Estimates, from a fitted model

# ML-estimated E_g [electron-volts]; ML-estimated elastic modulus [GPa]; ML-estimated atomic volume Ω [Å^3]
RbTi2BiO6 | 3.3, 132, 13.2
Ag0.928Na2.07Pr0.08Y0.92Cl6 | 4.6, 24.7, 25
LiCa3DyGa6S14 | 3.3, 62, 21
Ba0.95CaNdEu0.05S3 | 2.1, 86, 26
Fe1.9Ga0.1O3 [Pna21, no. 33] | 2.2, 183, 10.5
Mg0.13Mn0.87GeN2 | 2.8, 191, 12.1
AsLaMgO | 1.9, 112, 20
K2MgSe4Si | 3.3, 30.5, 27
Ni0.3Fe0.71Se | 0.63, 71, 17.6
HoSc0.9In0.1O3 | 5.7, 223, 12.3
NaCdCO3F | 5.3, 63, 12.8
Sc2Se2.75O0.25 | 1.4, 87, 22
Y2AlS2BrCl4 | 3.9, 33.0, 27
Ba1.92Ge0.08Zn0.2B2S5.2 | 3.2, 42.4, 24
KTe3Sb | 0.8, 21.7, 36
Cu2Sn0.67Si0.33S3 | 1.4, 76, 19.3